Formula  Symmetry  Functional  Remark  Predicted bandgap energy [eV]
CuBiP2Se3S3  C2/m  ML-r2SCAN+rVV10  -  1.1
BaBe$_{12}$B  Fm-3c, cubic  ML-r2SCAN meta-GGA  -  0.0
Sc$_{5}$ZrO$_{4}$  F222, orthorhombic  ML-r2SCAN+rVV10  -  0.0
Ba$_{2}$NF  R3m, rhombohedral  ML-r2SCAN meta-GGA  -  1.5
Tb$_{2}$GeSnH$_{2}$  Amm2, orthorhombic  ML-DFT (PBEsol)  4f levels left out  0.0
Sn3Ge9Te4Se6S2  Pnma  ML-r2SCAN+rVV10  -  0.8
ScI$_{3}$  Cmcm, orthorhombic  ML-r2SCAN+rVV10  -  1.6
Mn3Cu8Te12PtSeS4  Cm  ML-r2SCAN+rVV10  -  0.0
BaPdNiRe2  I-4m2  ML-r2SCAN meta-GGA  -  0.0
HgZn2Se3  P42/mnm  ML-r2SCAN+D4  -  0.9
CoNi$_{2}$Au  I-4m2, tetragonal  ML-r2SCAN meta-GGA  -  0.0
Ag$_{15}$In$_{4}$Sn  P4/mmm, tetragonal  ML-r2SCAN meta-GGA  -  0.0
CaLa$_{2}$Ag$_{6}$  P6/mmm, hexagonal  ML-r2SCAN meta-GGA  -  0.0
Ta$_{14}$AgV  Cmmm, orthorhombic  ML-r2SCAN meta-GGA  -  0.0
CsBeVS3  P21/m  ML-r2SCAN meta-GGA  -  0.3
Ca$_{2}$AgLaTe$_{4}$  P2/m, monoclinic  ML-r2SCAN+rVV10  -  0.9